Estimated by a model fitted to DFT

crystal & space group & case & theory & result \\
\hline
sapphire (aluminium oxide) & - & C–Li complex (C_O–Li_i) & ML-estimated HSE & pair binding energy for C_O^3+ + Li_i^1+ → (C_O–Li_i)^4+ (energy cost of separating the pair) -0.82 eV \\
gallium(III) antimonide-I & - & Cl–Ta complex (Cl_Sb–Ta_Ga) & surrogate HSE & pair binding energy for Cl_Sb^2+ + Ta_Ga^0 → (Cl_Sb–Ta_Ga)^2+ (energy cost of separating the pair) 0.41 eV \\
4H-carborundum & - & vacancy–K complex (v_C–K_i) & ML-predicted HSE & pair binding energy for v_C^2+ + K_i^1+ → (v_C–K_i)^3+ (energy cost of separating the pair) -0.19 eV \\
m-hafnium dioxide & - & Li–Sc complex (Li_Hf–Sc_Hf) & estimated HSE & pair binding energy for Li_Hf^1- + Sc_Hf^1- → (Li_Hf–Sc_Hf)^2- (energy cost of separating the pair) 0.15 eV \\
sphalerite zinc telluride & - & Mn–O complex (Mn_Zn–O_Te) & ML-HSE & pair binding energy for Mn_Zn^1- + O_Te^0 → (Mn_Zn–O_Te)^1- (energy cost of separating the pair) 0.37 eV \\
α-quartz SiO2 & P3221 & As on Si's site next to interstitial Na & estimated HSE & pair binding energy for As_Si^1- + Na_i^1+ → (As_Si–Na_i)^0 (energy cost of separating the pair) 1.65 eV \\
2H-aluminium nitride & - & Mn–Si complex (Mn_Al–Si_Al) & surrogate HSE & pair binding energy for Mn_Al^1+ + Si_Al^1+ → (Mn_Al–Si_Al)^2+ (energy cost of separating the pair) -0.41 eV \\
β-gallia & - & N–K complex (N_O–K_i) & estimated HSE & pair binding energy for N_O^0 + K_i^1+ → (N_O–K_i)^1+ (energy cost of separating the pair) -0.01 eV \\
Cu2O & Pn-3m & Al on Cu's site next to C on Cu's site & ML-predicted HSE & pair binding energy for Al_Cu^0 + C_Cu^0 → (Al_Cu–C_Cu)^0 (energy cost of separating the pair) 0.72 eV \\
zincblende indium(III) phosphide & - & As–Fe complex (As_P–Fe_In) & ML-HSE & pair binding energy for neutral defects (energy cost of separating the pair) 0.2 eV \\
cubic Sc2O3 & Ia-3 & Cu on Sc's site next to S on O's site & estimated HSE & pair binding energy for Cu_Sc^1- + S_O^0 → (Cu_Sc–S_O)^1- (energy cost of separating the pair) 1.48 eV \\
monoclinic zirconium oxide & P21/c & Ta–Ti complex (Ta_Zr–Ti_Zr) & ML-HSE & pair binding energy for neutral defects (energy cost of separating the pair) 1.14 eV \\